# A fitted model's guesses for known or invented materials

ML-r²SCAN run on TaZrTi2N4 (P2/m, No. 10) finished: Poisson's ratio ν = 0.25
ML-r²SCAN run on CuAg2Ge (P1) finished: interband part of Im ε(ω) at a photon energy of 0.75 eV = 60
ML-r²SCAN run on TiV3Mo2Si2 (C2) finished: modulus of the electron spin polarization P(EF) = 7 %
ML-r²SCAN run on Ba2RhCoSc6 (R-3m, No. 166) finished: luminous transmittance T_lum for a 10 nm thin film = 28 %
ML-r²SCAN run on GdMnGe (Pnma, No. 62) finished: lowest plasmon energy = 15 eV
ML-r²SCAN run on SrMgPt2Si2 (P-3m1, No. 164) finished: interband part of Im ε(ω) at a photon energy of 1.5 eV = 10
ML-r²SCAN run on Y3AsSe2 (Immm, No. 71) finished: interband part of Im ε(ω) at a photon energy of 0.75 eV = 5.0
ML-r²SCAN+rVV10 run on Cs2P2NpS6 (C2/m, No. 12) finished: energy separation to the next valence band of the same spin = 0.07 eV